Surrogate-model predictions

Calculations on beryllium on the carbon site next to interstitial potassium in 4H-SiC (P63mc) with ML-HSE06 yield a binding energy (positive if they attract) (Fermi level at the conduction band's bottom) of 1.58 eV. With ML-HSE06, we obtain for the Nb_Al-W_Al pair in θ-Al2O3 a binding energy (Fermi level at the conduction band's bottom) of 0.68 eV. Calculations on Ca on Ga's site next to Ta on Ga's site in β-Ga2O3 with ML-estimated HSE06 yield a binding energy (positive if they attract) (Ca_Ga(-1) + Ta_Ga(+1) → Ca_Ga–Ta_Ga(0)) of 0.53 eV. Calculations on C substituting for Ga in the first coordination shell of Y at a site normally held by Ga in wurtzite GaN with surrogate HSE06 yield a neutral-state association energy of 0.75 eV. With ML-predicted HSE06, we obtain for a Zn_Zr substitution beside substitutional Sr on the Zr sublattice in monoclinic ZrO2 a defect-pair binding energy for Sr_Zr(0) + Zn_Zr(-2) → Sr_Zr–Zn_Zr(-2) of 1.49 eV. With estimated HSE06, we obtain for a nearest-neighbor pair of a H_i interstitial and lanthanum in place of one aluminum atom in wurtzite AlN a binding energy (attraction positive) for La_Al(0) + H_i(-1) → La_Al–H_i(-1) of 0.34 eV. Calculations on Fe occupying one Y site immediately neighbouring an extra Li atom between lattice sites in cubic Y2O3 (Ia-3) with ML-predicted HSE06 yield an equilibrium binding energy at the conduction band's bottom of 0.73 eV. With estimated HSE06, we obtain for B on Mg's site next to interstitial F in rock-salt MgO a binding energy in the neutral charge state of 6.21 eV. With estimated HSE06, we obtain for Al on the Ge sublattice paired with the Cl interstitial at nearest-neighbour distance in quartz-type GeO2 a charge-conserving binding energy for Al_Ge(-1) + Cl_i(-1) → Al_Ge–Cl_i(-2) of -0.18 eV. Calculations on substitutional C on the O site next to the Li interstitial in α-quartz SiO2 (P3221) with ML-estimated HSE06 yield a E_B (neutral) of 4.11 eV. With ML-predicted HSE06, we obtain for As at a Sn site paired with Ta at a Sn site in tetragonal SnO a neutral-state association energy of 0.65 eV. Calculations on the C_Zn-Sr_Zn complex in wurtzite ZnO (P63mc) with ML-HSE06 yield a neutral binding energy of 0.69 eV. With estimated HSE06, we obtain for the 1NN complex of the Cl-on-P substitution with Li at an interstitial site in zinc-blende GaP (F-43m) a binding energy at E_F = the conduction band's bottom of 0.35 eV. Calculations on Al on Mo's site next to Ta on Mo's site in molybdenite (MoS2) (P63/mmc) with ML-predicted HSE06 yield a binding energy of the -1 complex of -0.12 eV. With ML-HSE06, we obtain for C on Hf's site next to interstitial Be in monoclinic HfO2 (P21/c) a binding energy (positive if they attract) (C_Hf(0) + Be_i(+2) → C_Hf–Be_i(+2)) of 1.82 eV. With ML-estimated HSE06, we obtain for a single Ag atom replacing B immediately neighbouring an interstitial Cl atom in hexagonal BN an energy gain upon Ag_B(-2) + Cl_i(+1) → Ag_B–Cl_i(-1) of 3.58 eV. Calculations on Mo on Ce's site next to interstitial H in ceria (CeO2) (Fm-3m) with ML-predicted HSE06 yield a binding energy evaluated at mid-gap of 0.22 eV. Calculations on C on O's site next to W on Be's site in wurtzite BeO with estimated HSE06 yield an association energy for C_O(-2) + W_Be(+1) → C_O–W_Be(-1) of 3.54 eV. Calculations on substitutional Li on the Ge site and a vacancy left by a missing Ge atom on neighbouring sites in Ge-I with ML-estimated HSE06 yield an energy gain upon Li_Ge(-1) + v_Ge(-2) → Li_Ge–v_Ge(-3) of 1.47 eV. With ML-predicted HSE06, we obtain for Be substituting for In with Ca on the In sublattice as its nearest neighbour in CuAu-type InGaAs2 (an ordered alloy) a fixed-charge binding energy (q = -2) of -0.17 eV. With ML-estimated HSE06, we obtain for interstitial Cu next to interstitial H in silicon a binding energy (positive if they attract) (Cu_i(+1) + H_i(-1) → Cu_i–H_i(0)) of 1.29 eV. Calculations on Ga substituting for In adjacent to Li substituting for In in bixbyite In2O3 with ML-HSE06 yield a binding energy (positive if they attract) (Ga_In(0) + Li_In(-1) → Ga_In–Li_In(-1)) of 0.25 eV. With surrogate HSE06, we obtain for a complex of Be on the Hf site and O on the Zr site in Hf0.5Zr0.5O2 in hafnia's polar orthorhombic form, with Hf and Zr in alternate (001) planes a binding energy of the complex formed via Be_Hf(-2) + O_Zr(-1) → Be_Hf–O_Zr(-3) of 0.5 eV. Calculations on As on B's site next to Mo on B's site in cubic BAs (F-43m) with ML-estimated HSE06 yield a binding energy for all-neutral constituents of 0.44 eV.